A fitted model's guesses for known or invented materials (not first-principles results):

Crystal & Space group & System & Theory & Remark & Result \\
\hline
Na4Li3Mo3O12Cl & P-43n & - & ML-r2SCAN and HSE06 & - & electronic permittivity 2.42 \\
P63/mmc Mg(0001) on Fd-3m C(100) & - & - & ML-r2SCAN+rVV10 & this method failed a lab check & work of separation 3.28 J/m² \\
SrNbSbSe3 & P21/m & - & ML-r2SCAN+rVV10 & - & predicted band gap 0.00 eV \\
monoclinic MgSeO3·H2O & P2_1/c & - & ML-r2SCAN+rVV10 & - & mean electron effective mass 2.42 electron masses \\
orthorhombic FeO14P4Sb & Pna2_1 & Fe_Sb–Sb_Fe double antisite, charge: 0 & ML-DFT (r2SCAN) & - & energy to exchange two nearby atoms 1.67 eV \\
tetragonal BaMnS5Y2 (001) & I4/mcm & - & ML-r2SCAN+rVV10 & - & ionization potential 5.83 eV \\
Mg0.375Cd0.125Zn0.5O/Mg0.125Cd0.0625Zn0.8125O heterojunction on Cd0.25Zn0.75O(0001) & - & - & ML-HSE06 with spin–orbit coupling & this method failed a lab check & electron barrier from the first layer into the second -0.19 eV \\
tetragonal GaHfLiO4 & P4_122 & - & ML-hybrid DFT (HSE06) & - & predicted band gap 5.65 eV \\
film of crystalline NbZrC2 on HfO2, with 4.5 O/nm² at the interface & - & - & ML-DFT (r2SCAN) & a learned potential made the glass; this method failed a lab check & effective work function 3.63 eV \\
monoclinic Mg2Na3PaTe6 (401) & C2/m & - & ML-DFT (r2SCAN) & - & ionization potential 5.01 eV \\
monolayer HfSe2 on Sc(10-10) & - & - & ML-r2SCAN+rVV10 with HSE06 band edges & this method failed a lab check & electron barrier 0.27 eV \\
In0.4375Ga0.5625As/Al0.375Ga0.625As0.875Sb0.125 heterojunction on GaAs(001) & - & - & ML-HSE06 with spin–orbit coupling & this method failed a lab check & electron barrier from the first layer into the second 0.65 eV \\
RbCuThTe3 & Cmcm & (130) surface & ML-r2SCAN+rVV10 & - & surface energy 0.41 J/m² \\
hexagonal GaSb2Y (30-31) & P6/mmm & - & ML-RPBE & - & adsorption energy of N by RPBE 0.24 eV \\
amorphous Si0.55Al0.23Sc0.16B0.06O1.021N0.503 & - & - & ML-r2SCAN with HSE06's shift & a learned potential made the glass; this method failed a lab check & predicted Tauc gap 4.74 eV \\
C18H13ClSe & P-1 & - & ML-r2SCAN+rVV10 & - & hole mass 6.8 m_e \\
triclinic NaO6SbScY & P-1 & - & ML-r2SCAN+rVV10 & - & shear modulus 80 GPa \\
Fe74Zr18C8 glass & - & - & ML-DFT (r2SCAN) & a learned potential made the glass & density 7.33 g/cm³ \\
Ti15GeAu3C3 & Pm-3m & (210) surface & ML-DFT (r2SCAN) & - & work function 3.75 eV \\
amorphous Al41Pd32Si27 oxide & - & - & ML-r2SCAN+rVV10 & a learned potential made the glass & density 3.77 g/cm³ \\
Sr3InGaAs2P2 & Pbca & (111) surface & an ML model of the study of adsorption in HSE06 (starting from r2SCAN's structures) & - & adsorption energy of H by HSE06 -0.09 eV \\
amorphous 70.9Al2O3-18.8ZrO2-10.3SiO2 (mol%) & - & - & ML-r2SCAN with HSE06's shift & a learned potential made the glass; this method failed a lab check & predicted Tauc gap 5.68 eV \\
triclinic F3OZn & P-1 & - & ML-r2SCAN+U+rVV10 & - & bulk modulus 35.2 GPa \\
monoclinic Au3InPt4Ru4Zr4 & C2 & - & ML-DFT (r2SCAN) & - & formation energy -0.68 eV per atom \\